Estimates for ideal, clean interfaces

## Ga(010) on B$_{2}$O$_{3}$(01$\bar{1}$1) (trigonal boria type)
ML-estimated r2SCAN+rVV10 results
remark: this method failed a lab check: a work of adhesion's change between two substrates
work of separation: 0.2 J m-2

## Fm-3m HfN(100) on P21/c ZrO2(111)
ML-estimated r2SCAN+rVV10 results
remark: this method failed a lab check: work of separation
work of separation: 1.9 J m-2

## film of HoTl(110) [Pm$\bar{3}$m] on ZnSnSb$_{2}$(110) [I$\bar{4}$2d]
ML-estimated r2SCAN+rVV10 results
remark: this method failed a lab check: work of separation
work of separation: 1.5 J m-2

## film of Nb(110) [Im$\bar{3}$m] on SrSb$_{2}$O$_{6}$(11$\bar{2}$0) [P$\bar{3}$1m]
ML-estimated r2SCAN+rVV10 results
remark: this method failed a lab check: work of separation
work of separation: 4.1 J m-2

## film of Ho$_{2}$O$_{2}$Se(01$\bar{1}$1) [P$\bar{3}$m1] on RbNdS$_{2}$(10$\bar{1}$4) [R$\bar{3}$m]
ML-estimated r2SCAN+rVV10 results
work of separation: 0.6 J m-2

## film of Co$_{2}$B(101) [I4/mcm] on Na$_{2}$O(110) [Fm$\bar{3}$m]
ML-estimated r2SCAN+rVV10 results
remark: this method failed a lab check: work of separation
work of separation: 1.6 J m-2

## film of KLuS$_{2}$(10$\bar{1}$4) [R$\bar{3}$m] on GaP(110) [F$\bar{4}$3m]
ML-estimated r2SCAN+rVV10 results
work of separation: 0.6 J m-2

## film of Ti$_{9}$Se$_{2}$(010) [Pbam] on Mo$_{5}$Si$_{3}$(100) [I4/mcm]
ML-estimated r2SCAN+rVV10 results
work of separation: 3.2 J m-2

## film of Gd$_{2}$BiO$_{2}$(001) [I4/mmm] on PtS(101) [P4$_{2}$/mmc]
ML-estimated r2SCAN+rVV10 results
remark: this method failed a lab check: work of separation
work of separation: 3 J m-2

## I4/mmm In(110) on P2/c ScTaO4(010)
ML-estimated r2SCAN+rVV10 results
remark: this method failed a lab check: work of separation
work of separation: 0.5 J m-2

## Ga(010) on Ti-terminated TiB$_{2}$(0001) (aluminium diboride type)
ML-estimated r2SCAN+rVV10 results
remark: this method has passed no lab check, and failed one on pairs that react
work of separation: 4 J m-2

## Y(0001) on VC(110) (rock salt type)
ML-estimated r2SCAN+rVV10 results
remark: this method has passed no lab check, and failed one on pairs that react
work of separation: 4.4 J m-2

## film of YRh$_{2}$(111) [Fd$\bar{3}$m] on InN(10$\bar{1}$0) [P6$_{3}$mc]
ML-estimated r2SCAN+rVV10 results
remark: this method failed a lab check: work of separation
work of separation: 2.6 J m-2

## P63/mmc V2AlC(0001) on P63/mmc Mg(10-11)
ML-estimated r2SCAN+rVV10 results
work of separation: 2.9 J m-2

## Fm-3m PmPo(100) on C2 Ni5Ge3(100)
ML-estimated r2SCAN+rVV10 results
work of separation: 2.2 J m-2

## film of Ti(0001) [P6$_{3}$/mmc] on MgPd(110) [Pm$\bar{3}$m]
ML-estimated r2SCAN+rVV10 results
work of separation: 3.5 J m-2

## film of HfMo$_{2}$(110) [Fd$\bar{3}$m] on SrMg(111) [Pm$\bar{3}$m]
ML-estimated r2SCAN+rVV10 results
work of separation: 2.5 J m-2

## film of YAg(110) [Pm$\bar{3}$m] on MgPd(110) [Pm$\bar{3}$m]
ML-estimated r2SCAN+rVV10 results
work of separation: 2.3 J m-2

## film of PdAs$_{2}$(110) [Pa$\bar{3}$] on LuPd(110) [Pm$\bar{3}$m]
ML-estimated r2SCAN+rVV10 results
work of separation: 2.7 J m-2

## I4/mmm NbGa3(101) on I4/mmm TiAl3(001)
ML-estimated r2SCAN+rVV10 results
work of separation: 3.1 J m-2

## Im-3m Nb(110) on P-3m1 AgScSe2(10-10)
ML-estimated r2SCAN+rVV10 results
remark: this method failed a lab check: work of separation
work of separation: 2.4 J m-2

## P-3m1 ZrTe2(0001) on R-3m Ba2PCl(01-12)
ML-estimated r2SCAN+rVV10 results
remark: this method failed a lab check: work of separation
work of separation: 0.5 J m-2

## Na(110) on Sr-terminated SrVO$_{3}$(001) (cubic perovskite type)
ML-estimated r2SCAN+rVV10 results
remark: this method has passed no lab check, and failed one on pairs that react
work of separation: 0.5 J m-2

## I4/mcm Ir3Si(001) on R-3m LiPb(11-20)
ML-estimated r2SCAN+rVV10 results
work of separation: 2.8 J m-2